MgCoO2 (R-3m) by ML-r2SCAN → polaron binding energy E_p (holes) 250 meV
Mg3NiSn4O12 (Pmmm) by ML-r2SCAN → polaron binding energy E_p (holes) 325 meV